Approximate values from a learned model for materials that may not exist (not calculations):

ML-r²SCAN run on HfZn3Sb3PIr4 (Imm2, #44) finished: 450 nm reflectance = 45 %
ML-HSE06+D3 run on Al2V2S5 (R-3m, #166) finished: estimated Eg^SOC = 1.9 eV